In place of calculations or measurements, all entries below give a machine-learned model's estimate of what the named method would yield. Some random noise has been added.

If ML-HSE06 is used for a pair of adjacent defects in rock-salt MgO comprising one S atom in place of a host O atom and the Cr-on-Mg substitution, the resulting pair dissociation energy (energy needed to split the neutral pair into isolated neutral defects) is about 0.69 eV.
For the pair dissociation energy (energy needed to split the neutral pair into isolated neutral defects) for ZnTe (F-43m) with Ru at a site normally held by Zn sitting right next to Ti on the Zn sublattice, the ML-HSE06 value is 1.0 eV.
Checked the ML-r2SCAN interfacial work of separation for Os(0001) deposited over a sheet density of 1.1e15 S atoms per cm² on ε-TaN-type TaN(10-11) (remark: not checked against measurements) and got 1.61 J/m2.
At the ML-r2SCAN level, the work of separation (relaxed, with the impurity staying on whichever surface gives the lower energy) for an overlayer of Ni(001) on β-gallia-type Ga2O3(010) with 11.6 C atoms per square nanometre at the buried interface (remark: not checked against measurements) is about 1.3 J/m2.
For the relaxed work of separation (cost per unit area of detaching the film, with the impurity on the more favourable face) for an overlayer of Al(001) on B-ended AlB2(0001) (aluminium diboride structure) with 9.7e14 atoms/cm² of H at the buried interface (remark: this method has passed no lab check, and failed one on pairs that react), the ML-r2SCAN+rVV10 value is about 1.3 J/m2.
According to ML-HSE06, the pair dissociation energy (energy needed to split the neutral pair into isolated neutral defects) for SiGe, ordered as zinc blende (the real alloy is random) containing a single Cr interstitial and Re occupying one Si site as nearest neighbours equals 2.5 eV.
